Machine-learning estimates, not calculations

According to estimated r2SCAN+rVV10, P-3m1 La2O2S(0001) on P63mc CdS(10-10) has a work of separation W_sep of 0.88 J m⁻².
According to estimated r2SCAN+rVV10, InGaP2(001) [zincblende (100)] covered by Ru(0001) (remark: this method failed a lab check: work of separation) has a work of separation W_sep of 3.04 J m⁻².
According to estimated r2SCAN+rVV10, Cmcm YGe3(010) on P63/m Nb3Te4(10-10) has a work of separation W_sep of 1.53 J m⁻².
According to estimated r2SCAN+rVV10, I4/mcm Mo5Si3(110) on P63/mmc PtSn(10-10) has a work of separation W_sep of 2.51 J m⁻².
At the estimated r2SCAN+rVV10 level, MnTe(10-12) covered by Co2B(211) (remark: this method failed a lab check: work of separation) shows a work of separation W_sep of 1.72 J m⁻².
At the estimated r2SCAN+rVV10 level, Pm-3m AuZn(110) on P63/mmc MoS2(0001) (remark: this method failed a lab check: work of separation) shows a work of separation W_sep of 0.52 J m⁻².
At the estimated r2SCAN+rVV10 level, Sr4As2O(101) covered by SiO2(101) [P41212] shows a work of separation W_sep of 2.96 J m⁻².
At the estimated r2SCAN+rVV10 level, Pnma PtSi(101) on P63/mmc WB2(0001) shows a work of separation W_sep of 4.32 J m⁻².
According to estimated r2SCAN+rVV10, RbIO3(11-20) covered by Cu2ZnGeS4(110) has a work of separation W_sep of 0.5 J m⁻².
According to estimated r2SCAN+rVV10, Pm-3m SrHg(110) on R-3m RbHoS2(0001) (remark: this method failed a lab check: work of separation) has a work of separation W_sep of 0.29 J m⁻².
At the estimated r2SCAN+rVV10 level, RuAl2(111) covered by VNi3(112) (remark: this method failed a lab check: work of separation) shows a work of separation W_sep of 3.69 J m⁻².
According to estimated r2SCAN+rVV10, Hf(0001) covered by ZrRh3(111) has a work of separation W_sep of 5.22 J m⁻².
At the estimated r2SCAN+rVV10 level, LaAlO3(10−10) with a Fe(110) overlayer (remark: this method failed a lab check: a work of adhesion's change between two substrates) shows a work of separation W_sep of 1.27 J m⁻².
According to estimated r2SCAN+rVV10, TiIr3(100) covered by ScB12(111) has a work of separation W_sep of 6.16 J m⁻².
At the estimated r2SCAN+rVV10 level, Nb2O5(100) with a TiN(001) overlayer (remark: this method failed a lab check: a work of adhesion's change between two substrates) shows a work of separation W_sep of 1.58 J m⁻².
At the estimated r2SCAN+rVV10 level, Cu(111) covered by ScS(100) shows a work of separation W_sep of 1.62 J m⁻².